Rough figures, taken from calculations and perturbed at random

{"compound": "CaF2", "space_group": "Fm-3m", "system": "Be migration by the interstitial mechanism, fluorite-type, charge +2", "method": "approximate r2SCAN", "migration enthalpy (in all three dimensions) [eV]": 0.7}
{"compound": "ZnSe", "space_group": "F-43m", "system": "migration of interstitial Ar, zinc-blende, charge 0", "method": "approximate HSE06", "activation energy for migration (in all three dimensions) [eV]": 0.37}
{"compound": "GeO2", "space_group": "P42/mnm", "system": "Zn in interstitial configuration carrying total charge +2, rutile", "method": "approximate r2SCAN", "migration barrier (along [0 0 1]) [eV]": 0.1}
{"compound": "SiC", "space_group": "P63mc", "system": "Zn migration by the interstitial mechanism, 4H, charge +2", "method": "approximate r2SCAN", "migration barrier (within the (0 0 1) plane) [eV]": 1.3}
{"compound": "TiC", "space_group": "Fm-3m", "system": "interstitial H diffusion, rock-salt", "method": "approximate r2SCAN", "diffusion barrier (in all three dimensions) [eV]": 0.38}
{"compound": "rutile SnO2", "system": "Au_int in charge state +1", "method": "approximate r2SCAN", "hopping barrier for long-range diffusion (along [0 0 1]) [eV]": 0.08}
{"compound": "bixbyite Sc2O3", "system": "Ca on the Sc site paired with a Sc vacancy in charge state -4", "method": "approximate r2SCAN", "remark": "The guest and the vacancy have formal charges of one sign, so they may repel, and be kept together only by the definition", "kinetic barrier to long-range diffusion (in all three dimensions) [eV]": 3.05}
{"compound": "ZnS", "space_group": "F-43m", "system": "interstitial As diffusion, zinc-blende, charge +1", "method": "approximate r2SCAN", "hopping barrier for long-range diffusion (in all three dimensions) [eV]": 1.04}